ZnCu2O4 [I4_1/a] | an ML model of an optimally tuned hybrid with spin-orbit coupling | estimated band gap 1.8 eV
BiCo3NdS6 [Cc] | ML-GW (G₀W₀@HSE06) (remark: 4f levels left out) | estimated band gap 1.5 eV
RuVTe3 [P21/m] | ML-DFT-HSE06 | estimated band gap 0.0 eV
GaFe4S8 [F-43m] | ML-DFT-HSE06 | estimated band gap 0.0 eV
Cd3ZnSe4 [I-42m] | ML-DFT-HSE06 | estimated band gap 1.7 eV
HfPuBa2O6 [R-3] | ML-DFT-HSE06 | estimated band gap 3.4 eV
Mn6InO8 [Fm-3m] | ML-DFT-HSE06 | estimated band gap 2.3 eV
YSr7F17 [F-43m] | ML-DFT-HSE06 | estimated band gap 8.9 eV
DyCdLiO3 [R3m] | ML-DFT-HSE06 (remark: 4f levels left out) | estimated band gap 3.5 eV
TlCl [Cmcm] | ML-G0W0 with spin-orbit coupling | estimated band gap 3.5 eV
Mo15Se19 [P6_3/m] | ML-DFT-HSE06 | estimated band gap 0.0 eV
Sm(BF4)3 [P63/m] | ML-DFT-HSE06 (remark: 4f levels left out) | estimated band gap 9.8 eV
Sr6TlSe4Br5 [I4/m] | ML-DFT-HSE06 | estimated band gap 3.3 eV
GeKF5 [C2/c] | ML-DFT-HSE06 | estimated band gap 8.1 eV
OsScLaCuO6 [P2_1] | ML-DFT-HSE06 | estimated band gap 1.5 eV
IrGa2Sr3O9 [C2/m] | ML-DFT-HSE06 | estimated band gap 1.5 eV
PbAgK2Br5 [Cmc2_1] | ML-DFT-HSE06 | estimated band gap 3.5 eV
In4Sc4LaAc7O24 [P-1] | ML-DD-r²SCANH with spin-orbit coupling | estimated band gap 6.4 eV
InPdAgO4 [Imma] | ML-DFT-HSE06 | estimated band gap 1.3 eV
NaBaNpO4 [I4mm] | ML-DFT-HSE06 | estimated band gap 2.8 eV
BaEuSn2Se2F2 [P4mm] | ML-DFT-HSE06 | estimated band gap 0.5 eV
Sc2Hf5O13 [P-1] | ML-DFT-HSE06 | estimated band gap 5.8 eV
Bi2CuGeO6 [P21/c] | ML-DFT-HSE06 | estimated band gap 2.9 eV
MoTaLa2N5 [P2_1] | ML-DFT-HSE06 | estimated band gap 0.4 eV